Source of all values: a machine-learned model estimating the named method's output, not calculations or measurements. Some random noise has been added.

With the ML-r2SCAN functional, the segregation energy (minimum dopant energy over interface sites minus its energy within the semiconductor) for an extra Hf atom between lattice sites in the interfacial region of Cr3Si/Si(110) (remark: an idealized interface) works out to -3.13 eV.
The ML-r2SCAN data give the interface segregation energy for C substituting for Ge at the junction of amorphous Ho0.7Si0.3O1.41N0.16 and Ge(001) (remark: an idealized interface; a learned potential made the glass) as -1.16 eV.
According to ML-HSE06, the pair binding energy for the nearest-neighbour pair of the O-on-Mo substitution and substitutional Bi on the Mo site in monolayer MoTe2 (remark: all defects neutral) equals 0.8 eV.
In ML-HSE06, the association energy (energy released on pairing, with all species neutral) associated with Se at a site normally held by S directly beside the F adatom in monolayer WS2 is 1.11 eV.
The pair binding energy (neutral charge states, negative if unbound) obtained with ML-HSE06 for an extra Ta atom on the monolayer directly beside a vacancy left by a missing Se atom in monolayer MoSe2 is 2.7 eV.
System: In(101) on rock salt-type HfN(001) with 1 ML of Cl trapped beneath the film (remark: not checked against measurements); functional: ML-r2SCAN; relaxed work of separation: 0.5 J/m².
The entry for Sc at an interstitial site in the first coordination shell of a single N interstitial in SiGe (F-43m) records the ML-HSE06 neutral-state binding energy as about 2.5 eV.
The entry for W(110) on HfO2(110) (polar orthorhombic hafnia structure) with 6.8e14 atoms/cm² of N between them (remark: this method failed a lab check: a work of adhesion's change between two substrates) records the ML-r2SCAN+rVV10 relaxed adhesion energy (work per area to split the interface, minimized over which surface keeps the impurity) as about 1.9 J/m2.
Method: ML-r2SCAN; property: best-site segregation energy (interface minus semiconductor interior); structure: Al on the Si sublattice at the boundary between SiGe(110) and a film of ZrSi2 (C49) (remark: an idealized interface); value: about -0.6 eV.
Going by ML-HSE06, the total cluster binding energy for the vacancy-centred ZnSn2V cluster in Si (remark: all defects neutral) should be 3.76 eV.
Entry for the Cr-on-C substitution and the Zr_i defect side by side in C: ML-HSE06 pair stabilization energy (energy saved by combining two neutral defects into a neutral complex) = 8.0 eV.
Based on ML-HSE06, the neutral-pair binding energy (positive when the pair is more stable than its separate neutral parts) for the Ag_i defect immediately neighbouring Ag substituting for Ce in fluorite CeO2 is estimated at about 3.6 eV.
The ML-HSE06 number for the defect binding energy (pair and separate parts all uncharged, positive means bound) of a single S interstitial and one Hf atom in an interstitial position on neighbouring sites in Ge (Fd-3m) is 1.2 eV.
Our ML-r2SCAN estimate of the work of separation (relaxed separated slabs minus the joined interface, per unit area, with the impurity on its preferred side) for LiF(110) (rock salt structure) coated with Nb(110), with 6.0e14 atoms/cm² of H at the boundary (remark: not checked against measurements) is 0.5 J/m2.
Here the minimum segregation energy (interface minus semiconductor interior, at the most favourable site) for an interstitial N atom located at the Si(001)/amorphous Ta0.7Ga0.3O2.2 boundary (remark: an idealized interface; a learned potential made the glass) is given by ML-r2SCAN as -1.21 eV.
